Estimates, from a fitted model

Columns: ML-estimated direct band-gap energy [eV]; ML-estimated Debye temperature [K]; ML-estimated fusion temperature [K]; ML-estimated thermal conductivity κ [W m⁻¹ K⁻¹]
GaSn$_2$I$_7$ 1.9, 114, 520, 0.52
ZnY$_{1.85}$Tb$_{0.15}$O$_4$ 5.0, 449, 2100, 4.70
RhSi$_3$As$_3$ (Cm, monoclinic) 1.4, 421, 1300, 8.3
MgPd3Se4 0.69, 229, 1200, 2.19
RuICl$_6$ 1.5, 146, 410, 1.08
BiSe$_{0.48}$IO$_{0.52}$ 1.5, 132, 810, 0.68
H$_7$SClO$_{10}$ 7.7, 302, 320, 1.23
Se$_3$Hg 1.5, 146, 690, 0.69
P$_{0.96}$In$_{0.04}$S 2.5, 224, 690, 2.46
Sr$_3$Tl$_2$Sn$_2$Se$_8$ 2.1, 169, 1100, 0.54
NaGeSb (P6$_3$mc, hexagonal) 0.8, 232, 800, 2.16
Ag$_{10}$SnGeTe$_9$ 0.73, 143, 900, 0.287
Rb2PdSi2 (P-3m1) 1.6, 189, 1000, 1.53
K3SeF 3.9, 266, 1100, 1.47
Ce$_3$In$_9$PdSe$_2$S$_{18}$ 1.8, 244, 1300, 0.90
AlP0.99Bi0.01 2.8, 521, 2300, 42.3
H2ZrO3 5.4, 558, 1300, 3.69
BeTe$_3$ 1.2, 190, 920, 1.52
In$_2$PbSe$_5$Si 2.0, 176, 1000, 0.55
Nb2PtO6 (C2/c) 2.1, 421, 1700, 5.1
K$_2$B$_2$Te$_7$ 1.5, 144, 750, 1.00
BaErTlS$_3$ 2.8, 209, 1500, 0.91
NiMn$_{0.1}$O$_{0.9}$ (Fm$\bar{3}$m, cubic) 2.9, 522, 1800, 11.3
SiSe 1.9, 244, 1100, 7.0
Eu$_3$Se$_8$Sn$_2$Tl$_2$ 1.6, 157, 1100, 0.64
Sn$_2$InO$_{1.7}$Te$_{0.3}$I$_3$ 1.9, 140, 790, 0.56
HfNH (R$\bar{3}$m, rhombohedral) 3.1, 461, 2100, 10.0
Fe2Bi4S5Br2Cl4 1.5, 184, 860, 0.80
Cs$_3$Al$_3$Cu$_2$S$_8$ 3.2, 207, 1100, 0.83
La$_{0.8}$Bi$_{1.2}$Se$_3$ 1.0, 191, 1300, 0.64
Ta0.85Co0.15Cu0.3S2 (P63/mmc) 0.35, 271, 1500, 1.64
ZnP$_{0.02}$V$_{1.98}$O$_6$ 2.6, 392, 1100, 3.49